TeSr9Zn3 [P42/nmc, No. 137] by ML-r2SCAN -> ρ 3.4 g/cm^3
Pd3Pt2Al [Fd-3m, No. 227] by ML-r2SCAN -> ρ 14 g/cm^3
Co4NiBi3Pd9Rh3 [I-4m2, No. 119] by ML-r2SCAN -> ρ 12 g/cm^3
LiBaHoWO6 [Pc, No. 7] by ML-HSE06 -> ρ 7.5 g/cm^3
BeZn3S4 [R-3] by ML-r2SCAN -> ρ 3.8 g/cm^3
HfNb2P [Ama2, No. 40] by ML-r2SCAN -> ρ 10 g/cm^3
RhCr2 [Fd-3m] by ML-r2SCAN -> ρ 9 g/cm^3
HfPdPb [P-62m] by ML-BEEF-vdW -> ρ 13 g/cm^3
ThPuO4 [R-3m] by ML-r2SCAN -> ρ 11 g/cm^3
BCuO3 [R-3c, No. 167] by ML-PBEsol -> ρ 4.7 g/cm^3
Mg16Zn3Ga21Fe8 [P4/mmm, No. 123] by ML-r2SCAN -> ρ 5.2 g/cm^3
CuAs2(P2O7)3 [P21/c, No. 14] by ML-r2SCAN -> ρ 3.2 g/cm^3